Estimated by a model fitted to DFT

Calculations on a complex of a single C atom replacing N and one Ca atom in place of a host Ga atom at nearest-neighbour separation in wurtzite GaN with ML-HSE06 yield a charge-neutral pair binding energy of 0.76 eV.
With surrogate HSE06, we obtain for a complex of a Re_Ga substitution and a S atom occupying an O site in β-Ga2O3 a pair binding energy for a Fermi level at mid-gap of -0.17 eV.
With ML-HSE06, we obtain for Be on In's site next to Si on In's site in bixbyite In2O3 (space group Ia-3) an association energy for Be_In(-1) + Si_In(+1) → Be_In–Si_In(0) of 0.64 eV.
With ML-HSE06, we obtain for Mo migration by the interstitial mechanism in SiC (space group P63mc) (4H, charge +3) an energy barrier for diffusion (excluding formation) of 2.66 eV.
Calculations on Ag on the Si sublattice immediately neighbouring the In_Si substitutional defect in c-Si with surrogate HSE06 (remark: shallow levels aren't counted) yield a ε(+1/0) − E_V of 0.17 eV.
With ML-predicted HSE06, we obtain for substitutional Ti on the La site and substitutional F on the O site on neighbouring sites in hexagonal La2O3 a binding energy of the neutral pair of 0.95 eV.
Calculations on the nearest-neighbour configuration of Sr at a site normally held by La and a single C atom replacing O in rhombohedral LaAlO3 with ML-HSE06 (remark: shallow levels aren't counted) yield a +3/+1 charge-state transition energy above the VBM of 2.63 eV.
Calculations on the Ti-on-Si substitution adjacent to the Sr-on-Si substitution in β-Si3N4 with surrogate HSE06 yield a defect-pair binding energy for Sr_Si(-2) + Ti_Si(-1) → Sr_Si–Ti_Si(-3) of -0.86 eV.
Calculations on Se substituting for F paired with a vacancy on the Ca site in fluorite CaF2 with estimated HSE06 (remark: shallow levels aren't counted) yield a E_C − ε(+2/+1) of 7.67 eV.
With ML-predicted HSE06, we obtain for the O interstitial and a single Mn atom replacing Hf on neighbouring sites in ferroelectric orthorhombic HfO2 a complex binding energy with E_F at the host's own trapped hole's level of -0.91 eV.
Calculations on interstitial I atoms in charge state +1 in SiO2 (space group P3221) (α-quartz) with ML-estimated r2SCAN yield a migration barrier of 0.56 eV.
Calculations on a vacancy of B next to interstitial Ni in BN (space group F-43m) with ML-HSE06 (remark: shallow levels aren't counted) yield a transition level above valence band (+1/0) of 1 eV.